Estimates, from a fitted model

# ML-estimated thermal conductivity λ [W/(m K)]
InAg9Te6, 0.25
Sc3InTe6, 1.0
RbNaW3O10, 2.0
CoScSb, 4.6
Cr2Ti2Ba5O12, 1.7
B2.4Er3.6MnTe2 (space group P-62m), 2.1
FePd4Si2, 13
Sr0.85Ag0.15FPbBiS3, 0.66
CoBr3 (cobalt(III) bromide), 1.3
hexagonal TiY2 (space group P63/mmc), 9
Ir0.5Pt0.5F4, 2.5
SbV3O9, 3.0
Tm0.001Mg1.1Mo0.899O4, 2.7
Mn3Ge2Se6, 2.7
Lu3Bi5O12 (space group Ia-3d), 1.8
Sr2NaI4Br, 0.55
Zr3As2, 4.4
Sn0.04Pb0.96Se, 1.5
Ba8Ir2PtO14, 1.3
YSbS2O, 2.1
Zn4GeSe6, 2.4
Al4Fe2SiO10, 4.2
cubic RbTe2Bi (space group Fm-3m), 0.65
CsLaO2, 1.9
TlPS2, 1.1
Tm0.02Er0.98Si1.67, 13
H4Pb3C4, 9
CuH9C4Cl3, 1.6
CePS2O, 1.5
LiTe, 2.3
cubic NiZrGe (space group F-43m), 7.4
BeSiP2, 65